Calculated results with some random noise added

Hf0.5Zr0.5O2 in hafnia's polar orthorhombic form, with Hf and Zr in alternate (001) planes, aluminum at a hafnium site next to substitutional aluminum on the hafnium sublattice by approximate HSE06 -> defect-pair binding energy for Al_Hf(-1) + Al_Hf(-1) → Al_Hf–Al_Hf(-2) -0.11 eV
4H-SiC, defect pair of a vacancy on the C sublattice and a vanadium-on-Si substitution by approximate hybrid DFT (HSE06) -> binding energy E_b (energy cost of separating the pair) for (vanadium(Si)-V(C))⁺¹ formed from vanadium(Si)⁰ + V(C)⁺¹ 1.58 eV
diamond cubic Si, Zn_Si-O_i complex by approximate HSE06 -> transition level above valence band (0/-1) 1.19 eV
sapphire (Al2O3), nearest-neighbour pair of the Ge_Al substitutional defect and an interstitial O atom by approximate HSE06 -> binding energy associated with Ge_Al(+1) + O_i(+1) → Ge_Al–O_i(+2) -0.59 eV
rhombohedral LiTaO3, interstitial Co atom in charge state +3 by approximate HSE06 (remark: At the highest saddle the closed shell isn't the lowest electronic state; If the spin changes on the way, to 2 unpaired electrons, the barrier in r2SCAN could be as low as 1.93 eV; If the spin changes on the way, to 2 unpaired electrons, the barrier in HSE06 could be as low as 1.76 eV; If the spin changes on the way, to 4 unpaired electrons, the barrier in r2SCAN in the smaller cell could be as low as 2.35 eV) -> rate-limiting migration barrier (in all three dimensions) 3.02 eV
3C-GaP, Te in place of one P atom paired with a V_P vacancy by approximate HSE06 (remark: Te_P–v_P can rearrange into a lower defect; v_P can rearrange into a lower defect) -> binding energy of the complex formed via Te_P(+1) + v_P(+1) → Te_P–v_P(+2) -0.04 eV
GaAs (F-43m), +1 state of the interstitial Na atom, zinc-blende by approximate HSE06 -> hopping barrier for long-range diffusion (in all three dimensions) 1.27 eV
monoclinic HfO2, La_Hf substitutional defect immediately neighbouring an extra H atom between lattice sites by approximate HSE06 -> transition level above valence band (0/-2) 4.47 eV
bulk 2H-WSe2, Cr interstitial in the +1 charge state, unpaired electrons: 5 by approximate HSE06 -> rate-limiting migration barrier (within the (0 0 1) plane) 0.71 eV
monoclinic ZrO2, Sr_Zr-Sr_Zr pair by approximate HSE06 (remark: the host may rearrange around Sr_Zr–Sr_Zr(0); the host may rearrange around Sr_Zr(0)) -> binding energy (positive if they attract) (Sr_Zr(0) + Sr_Zr(0) → Sr_Zr–Sr_Zr(0)) 1.62 eV
2H-WS2, single C atom replacing S paired with a single Ta atom replacing W at nearest-neighbour distance by approximate HSE06 -> binding energy (positive if they attract) (Fermi level at the valence band's top) -0.2 eV
ZnO (P63mc), vacancy-mediated Ti diffusion, wurtzite, on Zn's site, paired with a vacancy of Zn, charge 0 by approximate HSE06 -> migration barrier (within the (0 0 1) plane) 1.67 eV
rock-salt MgO, N on O's site next to interstitial H by approximate HSE06 (remark: N_O–H_i(+4) may not be converged) -> ε(+4/+1) above the valence band maximum 0.07 eV
MoS2 (P63/mmc), H in interstitial configuration carrying total charge +1, bulk 2H by approximate r2SCAN -> migration enthalpy (within the (0 0 1) plane) 0.6 eV
ZnS, mobile interstitial Si in charge state +4, zinc-blende by approximate r2SCAN (remark: In r2SCAN a form with the displaced host atom further from the guest, or the host further rearranged, lies up to 0.5 eV below the lowest compact form) -> migration barrier (in all three dimensions) 1.89 eV
beta-Ga2O3 (C2/m), nearest-neighbour pair of an empty Ga lattice site and Ge occupying one Ga site by approximate HSE06 (remark: v_Ga can rearrange into a lower defect) -> energy released by the reaction Ge_Ga(+1) + v_Ga(-3) → Ge_Ga–v_Ga(-2) 1.77 eV